Estimated by a model fitted to DFT

Pm-3m TmAu(110) on Pnma Ru2Si(100) was studied in ML-predicted r²SCAN+rVV10, where its work of separation (WoS) equals 3.71 J m-2. Within ML-predicted r²SCAN+rVV10, the P-6m2 tantalum nitride (10-10)/P-6m2 tungsten carbide (10-11) interface is found to have a work of separation (WoS) of 3.71 J m-2. Within ML-predicted r²SCAN+rVV10, the P4/nmm lanthanum oxybromide (001)/F-43m copper(I) iodide (100) interface is found to have a work of separation (WoS) of 0.29 J m-2. Within ML-predicted r²SCAN+rVV10, the Fd-3m zinc gallate (100)/F-43m ZrCoBi(100) interface is found to have a work of separation (WoS) of 2.36 J m-2. Within ML-predicted r²SCAN+rVV10, the I4/mmm indium(101)/R-3m Ca₂PI(10-14) interface (remark: this method failed a lab check: work of separation) is found to have a work of separation (WoS) of 0.69 J m-2. Within ML-predicted r²SCAN+rVV10, Pm-3m LaPb3(100) on Fm-3m BaS(100) (remark: this method failed a lab check: work of separation) is found to have a work of separation (WoS) of 0.59 J m-2. P-3m1 CaMg2As2(0001) on Fm-3m CeO2(111) was studied in ML-predicted r²SCAN+rVV10, where its work of separation (WoS) equals 0.97 J m-2. Within ML-predicted r²SCAN+rVV10, the interface between cobalt aluminide (110) and aluminum fluoride (01−12) (remark: this method failed a lab check: a work of adhesion's change between two substrates) is found to have an interfacial cleavage energy of 0.45 J m-2. P6/mmm YSi2(10-11) on C2/m Pt3Si(10-1) was studied in ML-predicted r²SCAN+rVV10, where its work of separation (WoS) equals 2.99 J m-2. the P6₃/mmc ruthenium(0001)/I-42d zinc tin antimonide (110) interface was studied in ML-predicted r²SCAN+rVV10 (remark: this method failed a lab check: work of separation), where its work of separation (WoS) equals 2.42 J m-2. the P6₃/mmc Ti₂AlC(0001)/Immm Na₂PtO₂(011) interface was studied in ML-predicted r²SCAN+rVV10 (remark: this method failed a lab check: work of separation), where its work of separation (WoS) equals 2.38 J m-2. Within ML-predicted r²SCAN+rVV10, the P6₃/mmc ruthenium(10-10)/Cmc2₁ Ag₅SbS₄(010) interface (remark: this method failed a lab check: work of separation) is found to have a work of separation (WoS) of 2.76 J m-2. Within ML-predicted r²SCAN+rVV10, the interface between rhenium(0001) and lead(II) oxide (001) (remark: this method failed a lab check: a work of adhesion's change between two substrates) is found to have an interfacial cleavage energy of 0.86 J m-2. Within ML-predicted r²SCAN+rVV10, I4/mcm Fe2B(001) on Fm-3m NbN(100) is found to have a work of separation (WoS) of 2.88 J m-2. the Fm-3m yttrium antimonide (100)/P6₃/mmc Ti₂GaC(0001) interface was studied in ML-predicted r²SCAN+rVV10, where its work of separation (WoS) equals 2.55 J m-2. the Fm-3m rhodium(100)/Pmn2₁ tantalum iridium telluride (001) interface was studied in ML-predicted r²SCAN+rVV10, where its work of separation (WoS) equals 1.85 J m-2. Within ML-predicted r²SCAN+rVV10, Fd-3m HfMo2(110) on Ibam Ba2ZnBi2(011) (remark: this method failed a lab check: work of separation) is found to have a work of separation (WoS) of 2.05 J m-2. Within ML-predicted r²SCAN+rVV10, Fm-3m LaSb(100) on Pm-3m LaPd3(100) is found to have a work of separation (WoS) of 2.3 J m-2. the R-3m RbLaS₂(0001)/P312 SrGeTeO₆(11-22) interface was studied in ML-predicted r²SCAN+rVV10, where its work of separation (WoS) equals 0.34 J m-2. the R-3 calcium stannate (10-14)/Pnma NdRhO₃(100) interface was studied in ML-predicted r²SCAN+rVV10, where its work of separation (WoS) equals 2.34 J m-2. Within ML-predicted r²SCAN+rVV10, the P6/mmm hafnium diboride (0001)/Pm-3m ScRh₃(111) interface is found to have a work of separation (WoS) of 5.33 J m-2. Within ML-predicted r²SCAN+rVV10, the Pm-3n Nb₃Au(100)/Pm-3m cesium lead chloride (100) interface (remark: this method failed a lab check: work of separation) is found to have a work of separation (WoS) of 1.57 J m-2. Within ML-predicted r²SCAN+rVV10, the P6₃/mmc Pt₂Si₃(0001)/Fm-3m yttrium dodecaboride (111) interface is found to have a work of separation (WoS) of 3.12 J m-2. the Pm-3m ErMg(100)/Cmc2₁ Ge₂ON₂(110) interface was studied in ML-predicted r²SCAN+rVV10 (remark: this method failed a lab check: work of separation), where its work of separation (WoS) equals 3.84 J m-2.